# Predictions of a model fitted to DFT for materials that may not exist (not calculations)

single-layer WS$_2$ in contact with NiSi$_2$(110) by ML-r²SCAN+rVV10 → ideal work of separation (unrelaxed) 0.36 J m⁻²
Cs2 F18 Mn3 Rb4 (space group P-1, triclinic) by ML-r²SCAN+U → estimated band-gap energy 2.76 eV
H12 Pd4 Sr3 (space group P4/mmm, tetragonal) by ML-DFT (r2SCAN) → plasma energy 4.79 eV
Pd$_2$Si(11-21) [P-62m] covered by LiF(100) [Fm-3m] by ML-r²SCAN+rVV10 (remark: this method failed a lab check) → W$_{sep}$ 0.45 J m⁻²
Re3IrN (space group Pbam), neutral Re vacancy, Re-rich by ML-DFT (r2SCAN) → formation energy 2.47 eV
Y2PdAgCo4 (space group Amm2) by ML-DFT (r2SCAN) → bulk modulus B$_0$ 110 GPa
In3 O6 Sn1 (space group P-1, triclinic) by ML-hybrid DFT (HSE06) → estimated band-gap energy 0.00 eV
Lu2Zn2O5 (space group P2/m), (20-1) surface by ML-DFT (r2SCAN) → surface energy σ 0.90 J m⁻²
Cu3 Nd2 Te3 (space group P6$_3$/mcm, hexagonal), neutral vacant tellurium site, under tellurium-rich conditions by ML-r²SCAN+rVV10 → formation energy 3.06 eV
Al2 Ga3 P3 S3 (space group Pmm2, orthorhombic) by ML-r²SCAN and r²SCAN+rVV10 → low-frequency dielectric constant 9.4
Al3 Cu1 O6 (space group Pna2$_1$, orthorhombic) by ML-hybrid DFT (HSE06) → estimated band-gap energy 2.36 eV
C$_{17}$H$_{19}$NO$_2$ (space group P2$_1$, monoclinic), oxygen diffusion via vacancies, ion charge: -2, path: the easiest by ML-r²SCAN on a learned potential's paths → activation energy for migration 1.25 eV